- amorphous Zr0.8La0.2O1.9/4H-SiC: ML-r2SCAN with hybrid band edges (remark: a learned potential made the glass; this method failed a lab check) conduction band offset (CBO, barrier for electrons) 0.32 eV
- amorphous GaNdO3/In2AsP: ML-r2SCAN with hybrid band edges (remark: a learned potential made the glass; this method failed a lab check; 4f levels left out) conduction band offset (CBO, barrier for electrons) 2.19 eV
- amorphous Zn0.7Sc0.3O1.15 on GaSb: ML-r2SCAN with hybrid band edges (remark: a learned potential made the glass; this method failed a lab check) conduction band offset (CBO, barrier for electrons) 0.60 eV
- amorphous HfO2 on SiGe: ML-r2SCAN with hybrid band edges (remark: a learned potential made the glass; this method failed a lab check) conduction band offset (CBO, barrier for electrons) 2.03 eV
- amorphous YSrO3 on 4H-SiC: ML-r2SCAN with hybrid band edges (remark: a learned potential made the glass; this method failed a lab check) conduction band offset (CBO, barrier for electrons) -0.27 eV
- amorphous Mg0.6Sc0.4O1.2/Ge: ML-r2SCAN with hybrid band edges (remark: a learned potential made the glass; this method failed a lab check) conduction band offset (CBO, barrier for electrons) 2.64 eV
- amorphous Sr0.8Mg0.2O1 on GaN: ML-r2SCAN with hybrid band edges (remark: a learned potential made the glass; this method failed a lab check) conduction band offset (CBO, barrier for electrons) 1.14 eV
- amorphous TiO2/SiGe: ML-r2SCAN with hybrid band edges (remark: a learned potential made the glass; this method failed a lab check) conduction band offset (CBO, barrier for electrons) 0.42 eV
- amorphous Lu0.6Nd0.4O1.5 on GaN: ML-r2SCAN with hybrid band edges (remark: a learned potential made the glass; this method failed a lab check; 4f levels left out) conduction band offset (CBO, barrier for electrons) 1.39 eV
- amorphous Zr0.9La0.1O1.19N0.51/4H-SiC: ML-r2SCAN with hybrid band edges (remark: a learned potential made the glass; this method failed a lab check) conduction band offset (CBO, barrier for electrons) -0.31 eV
- amorphous Ba0.5Tb0.5O1.71N0.19/4H-SiC: ML-r2SCAN with hybrid band edges (remark: a learned potential made the glass; this method failed a lab check; 4f levels left out) conduction band offset (CBO, barrier for electrons) 0.02 eV
- amorphous Hf0.6Y0.4O1.54N0.17/4H-SiC: ML-r2SCAN with hybrid band edges (remark: a learned potential made the glass; this method failed a lab check) conduction band offset (CBO, barrier for electrons) 0.42 eV
- amorphous Y0.6La0.4O1.5/InGaAs2: ML-r2SCAN with hybrid band edges (remark: a learned potential made the glass; this method failed a lab check) conduction band offset (CBO, barrier for electrons) 2.64 eV
- amorphous MgN0.18O0.73/GaN: ML-r2SCAN with hybrid band edges (remark: a learned potential made the glass; this method failed a lab check) conduction band offset (CBO, barrier for electrons) 0.15 eV
- amorphous Ta0.6La0.4O2.1 on GaN: ML-r2SCAN with hybrid band edges (remark: a learned potential made the glass; this method failed a lab check) conduction band offset (CBO, barrier for electrons) 1.69 eV
- amorphous Mg0.8Hf0.2O1.2/AlGaAs2: ML-r2SCAN with hybrid band edges (remark: a learned potential made the glass; this method failed a lab check) conduction band offset (CBO, barrier for electrons) 1.04 eV